ML estimates for real and hypothetical materials (not simulated directly):

Calculations on amorphous Pb0.34S0.66 with ML-r2SCAN meta-GGA (remark: a learned potential made the glass) yield a static dielectric constant of 21. Calculations on amorphous Ge0.81In0.13Ba0.06O1.88 with ML-r2SCAN meta-GGA (remark: a learned potential made the glass) yield a static dielectric constant of 8.